Q: What does ML-r2SCAN+rVV10 give for a film of PtGeSe(010) [Pca21] on Ba2HfS4(001) [I4/mmm] (remark: this method failed a lab check)?
A: The W_sep is 0.6 J m⁻².

Q: What does ML-r2SCAN+rVV10 give for a film of La2SiO5(100) [P21/c] on BaTiF6(10-10) [R-3m] (remark: this method failed a lab check)?
A: The W_sep is 0.7 J m⁻².

Task: estimate the ML-r2SCAN+rVV10 result for Pm-3m PrHg(110) on P63/mmc Zn(0001) (remark: this method failed a lab check).
Answer: W_sep 1.7 J m⁻²

Q: What does ML-r2SCAN+rVV10 give for a film of Cd(0001) [P63/mmc] on GaP(100) [F-43m], lattice match 2 (remark: this method failed a lab check)?
A: The W_sep is 1.2 J m⁻².

Q: What does ML-r2SCAN+rVV10 give for a film of Bi2O2Se(103) [I4/mmm] on ZrO2(111) [Fm-3m] (remark: this method failed a lab check)?
A: The W_sep is 0.8 J m⁻².

Task: estimate the ML-r2SCAN+rVV10 result for Aea2 Si2CN4(100) on C2/c Ta2O5(100) (remark: this method failed a lab check).
Answer: W_sep 1.6 J m⁻²

Q: What does ML-r2SCAN+rVV10 give for a film of Li2S(111) [Fm-3m] on HfO2(100) [P42/nmc], lattice match 3 (remark: this method failed a lab check)?
A: The W_sep is 1.1 J m⁻².

Task: estimate the ML-r2SCAN+rVV10 result for a film of Ag2O(100) [Pn-3m] on GaS(0001) [P63/mmc] (remark: this method failed a lab check).
Answer: W_sep 0.5 J m⁻²